Sc18In9Ru2Pb6 (Pm-3n); ML-r2SCAN meta-GGA; Drude plasma frequency 1.53 eV
Bi3Li4Mg4Sr3Tb3 (Immm); ML-r2SCAN+rVV10; Drude plasma frequency 2.23 eV
CrSi4W (P4/mmm); ML-r2SCAN meta-GGA; Drude plasma frequency 1.92 eV
La3Ru3Zn8 (Immm); ML-r2SCAN meta-GGA; Drude plasma frequency 3.11 eV